Machine-learning estimates, not calculations

{"formula": "zinc-blende ZnSe", "case": "interstitial Mo atoms, q = 0", "xc": "ML-estimated r2SCAN", "migration barrier [eV]": 0.91}
{"formula": "hexagonal silicon carbide (SiC)", "sg": "P6_3mc", "case": "diffusion of Si-site vanadium via Si vacancies, 4H, charge state +1", "xc": "ML-estimated hybrid DFT (HSE06)", "migration barrier [eV]": 6.04}
{"formula": "HfO2", "case": "Y_Hf–V_Hf complex in the -5 charge state, polar orthorhombic", "xc": "estimated r2SCAN", "migration enthalpy [eV]": 2.89}
{"formula": "ZrO2", "case": "Sb on the Zr site paired with a Zr vacancy in the -3 charge state, tetragonal", "xc": "surrogate r2SCAN", "long-range migration barrier [eV]": 3.13}
{"formula": "TiO2", "sg": "P42/mnm", "case": "Te_O bound to a nearest-neighbour O vacancy with charge +2, rutile", "xc": "ML-predicted r2SCAN", "rate-limiting migration barrier [eV]": 2.12}
{"formula": "θ-Al2O3", "case": "C_int carrying total charge +4", "xc": "ML-predicted HSE06", "activation energy for migration [eV]": 1.73}
{"formula": "SnO", "case": "mobile interstitial Br with charge +1, tetragonal", "xc": "surrogate HSE06", "long-range migration barrier [eV]": 0.81}
{"formula": "TiC", "sg": "Fm-3m", "case": "Ru(C) diffusing via V(C), rock-salt", "xc": "ML-estimated r2SCAN", "hopping barrier for long-range diffusion [eV]": 4.78}
{"formula": "BeO", "sg": "P63mc", "case": "La_Be–V_Be complex carrying total charge -1, wurtzite", "xc": "estimated r2SCAN", "migration barrier [eV]": 2.58}
{"formula": "AlN", "sg": "P63mc", "case": "migration of interstitial Mn, wurtzite, charge +1", "xc": "ML-HSE06", "migration barrier [eV]": 2.62}
{"formula": "CdTe", "case": "N_Te bound to a nearest-neighbour Te vacancy carrying total charge -1, zinc-blende", "xc": "ML-HSE06", "diffusion barrier [eV]": 1.93}
{"formula": "Ge", "sg": "Fd-3m", "case": "Si migration by the interstitial mechanism, diamond-cubic, charge +2", "xc": "estimated r2SCAN", "kinetic barrier to long-range diffusion [eV]": 1.04}
{"formula": "In2O3", "case": "interstitial Cd in charge state +2, bixbyite", "xc": "ML-r2SCAN", "energy barrier for diffusion (excluding formation) [eV]": 0.9}
{"formula": "HfZrO4", "sg": "Pc", "case": "interstitial Sc atoms in charge state +1, ordered ferroelectric", "xc": "ML-r2SCAN", "migration enthalpy [eV]": 2.07}
{"formula": "GaP", "sg": "F-43m", "case": "Be hopping via vacancies, zinc-blende, on Ga's site, paired with a vacancy of Ga, charge -4", "xc": "surrogate r2SCAN", "rate-limiting migration barrier [eV]": 2.07}
{"formula": "GaN", "case": "+2 state of Te_N–V_N pair, wurtzite", "xc": "ML-predicted r2SCAN", "hopping barrier for long-range diffusion [eV]": 4.35}
{"formula": "orthorhombic Si2N2O", "case": "I interstitial with charge +1", "xc": "estimated r2SCAN", "activation energy for migration [eV]": 0.74}
{"formula": "Sc2O3", "case": "interstitial Sn atoms in charge state +2, bixbyite", "xc": "ML-estimated r2SCAN", "migration barrier [eV]": 1.67}
{"formula": "Cu2O", "sg": "Pn-3m", "case": "migration of interstitial Ru, cuprite, charge +2", "xc": "ML-estimated HSE06", "long-range migration barrier [eV]": 1.26}
{"formula": "diamond", "case": "Be_C-V_C pair with charge 0", "xc": "estimated r2SCAN", "migration barrier [eV]": 5.87}
{"formula": "GeO2", "sg": "P3121", "case": "manganese migration by the interstitial mechanism, α-quartz, charge +3", "xc": "estimated r2SCAN", "migration barrier [eV]": 0.43}
{"formula": "Si", "sg": "Fd-3m", "case": "interstitial Ru diffusion, diamond-cubic, charge +1", "xc": "ML-HSE06", "rate-limiting migration barrier [eV]": 0.84}
{"formula": "TaN", "case": "Fe_N with a neighbouring V_N, WC-type", "xc": "ML-r2SCAN", "hopping barrier for long-range diffusion [eV]": 4.81}
{"formula": "TiN", "sg": "Fm-3m", "case": "Mo(N) diffusing via V(N), rock-salt", "xc": "ML-predicted r2SCAN", "hopping barrier for long-range diffusion [eV]": 3.92}
{"formula": "rhombohedral LiTaO3", "case": "Ge_i, q = +2", "xc": "ML-predicted HSE06", "long-range migration barrier [eV]": 1.4}
{"formula": "La2O3", "sg": "P-3m1", "case": "interstitial Ta diffusion, hexagonal, charge +5", "xc": "surrogate HSE06", "hopping barrier for long-range diffusion [eV]": 1.76}
{"formula": "ZnO", "sg": "P63mc", "case": "P(Zn) diffusing via V(Zn) carrying total charge +1, wurtzite", "xc": "surrogate HSE06", "migration barrier [eV]": 3.16}
{"formula": "YF3", "case": "As interstitial [-1], orthorhombic", "xc": "estimated r2SCAN", "migration barrier [eV]": 0.58}
{"formula": "SiGe", "case": "+2 state of the interstitial Ru atom, ordered zinc-blende", "xc": "surrogate r2SCAN", "kinetic barrier to long-range diffusion [eV]": 1.17}
{"formula": "YOF", "sg": "R-3m", "case": "Mn migration by the interstitial mechanism, rhombohedral, charge 0", "xc": "ML-predicted HSE06", "migration energy [eV]": 1.71}
{"formula": "BAs", "sg": "F-43m", "case": "rhenium migration by the vacancy mechanism, zinc-blende, on B's site, paired with a vacancy of B, charge +1", "xc": "estimated r2SCAN", "kinetic barrier to long-range diffusion [eV]": 3.7}
{"formula": "zinc-blende GaAs", "case": "S_As–V_As complex in charge state 0", "xc": "ML-predicted r2SCAN", "migration energy [eV]": 2.47}